Surrogate-model predictions

compound  method  remark  W_sep [J/m2]
cubic YIr2 (111)/bct In (101) junction  surrogate r2SCAN+rVV10  -  3
CsCl-type YAg (100)/TiSi2 (021) [Cmcm] junction  surrogate r2SCAN+rVV10  -  3.1
bct In (101)/α-NaFeO2-type KBiS2 (11-20) junction  surrogate r2SCAN+rVV10  this method failed a lab check: work of separation  0.5
antiperovskite Ti3AlC (110)/face-centered cubic Ag (110) junction  surrogate r2SCAN+rVV10  -  3.9
I4/mmm NbPd3(101) on I-42m Cu2CdGeTe4(110)  surrogate r2SCAN+rVV10  this method failed a lab check: work of separation  3.1
α-Tl (0001)/orthorhombic BaCO3 (100) junction  surrogate r2SCAN+rVV10  this method failed a lab check: work of separation  0.4
P6/mmm SrPd5(10-10) on Fd-3m HfW2(100)  surrogate r2SCAN+rVV10  -  5.2
RuAl (110) on top of Sn-terminated Zr2SnC (0001)  surrogate r2SCAN+rVV10  this method has passed no lab check, and failed one on pairs that react  3.3
Rh (001) on top of TaSi2 (11−21)  surrogate r2SCAN+rVV10  this method has passed no lab check, and failed one on pairs that react  5.2
Y (0001) on top of CaCO3 (10−14)  surrogate r2SCAN+rVV10  this method failed a lab check: a work of adhesion's change between two substrates  1
NaCl-type HoS (100)/monoclinic Bi2O3 (10-1) junction  surrogate r2SCAN+rVV10  this method failed a lab check: work of separation  1.3
tetragonal WSi2 (101)/orthorhombic BaCO3 (001) junction  surrogate r2SCAN+rVV10  this method failed a lab check: work of separation  0.4
TiAl3-type NbGa3 (101)/cubic Li2Te (110) junction  surrogate r2SCAN+rVV10  this method failed a lab check: work of separation  0.9
half-Heusler LiAlGe (110)/hexagonal K3Bi (10-10) junction  surrogate r2SCAN+rVV10  -  0.4
cubic NiMnSb (100)/orthorhombic Rb2P3 (111) junction  surrogate r2SCAN+rVV10  this method failed a lab check: work of separation  1.5
Na(110) on TaN-ended Ta2N(10−11) (ε-Fe2N structure)  surrogate r2SCAN+rVV10  this method has passed no lab check, and failed one on pairs that react  1.2
cubic ZrC (100)/Cu3Au-type VIr3 (110) junction  surrogate r2SCAN+rVV10  -  3.5
orthorhombic CaAg (010)/rhombohedral RbLuSe2 (10-14) junction  surrogate r2SCAN+rVV10  this method failed a lab check: work of separation  0.9
tetragonal Pt2Si (101)/tetragonal CoSn2 (110) junction  surrogate r2SCAN+rVV10  -  2.1
cubic TiN (100)/layered hexagonal MgMoN2 (0001) junction  surrogate r2SCAN+rVV10  this method failed a lab check: work of separation  1.5
Fm-3m Rh(110) on I4/mmm La2BiO2(101)  surrogate r2SCAN+rVV10  -  2.6
rhombohedral NaRhO2 (10-14)/tetragonal CuGaS2 (103) junction  surrogate r2SCAN+rVV10  -  0.8
fcc Cu (100)/orthorhombic V2C (010) junction  surrogate r2SCAN+rVV10  -  3.5
β-Co (100)/pyrochlore Bi2Ir2O7 (100) junction  surrogate r2SCAN+rVV10  -  2
L12 NbRh3 (100)/WC-type ZrTe (10-10) junction  surrogate r2SCAN+rVV10  -  2.6
trigonal Ti2O (01-11)/tetragonal TaRu (101) junction  surrogate r2SCAN+rVV10  -  3.6
Im-3m W(111) on I41/a CaWO4(001)  surrogate r2SCAN+rVV10  this method failed a lab check: work of separation  1.8
rhombohedral Ti8C5 (01-15)/hexagonal Ti (10-11) junction  surrogate r2SCAN+rVV10  -  4.4
Pm-3m Pd3Sn(100) on P63/mmc Zr3Al3C5(0001)  surrogate r2SCAN+rVV10  -  4
cubic TmMg (100)/body-centered cubic Li (100) junction  surrogate r2SCAN+rVV10  -  1.5
bct Pa (110)/t-ZrO2 (101) junction  surrogate r2SCAN+rVV10  this method failed a lab check: work of separation  2.3
orthorhombic ScSi (010)/body-centered cubic Li (100) junction  surrogate r2SCAN+rVV10  -  1.3